Predictions of a model fitted to DFT for known or invented materials (not simulated directly).

The (001) surface of Ca2 Ge3 Mg2 S9 Sn1 Te3 in No. 15 (from the bulk band edges) was studied in ML-DFT (r2SCAN), where its E_vac − E_CBM equals 4.82 eV. Within ML-r²SCAN+rVV10, the platinum iridium manganese telluride Pt11IrMn6Te12 in No. 81 is found to have a tensile modulus of 85 GPa.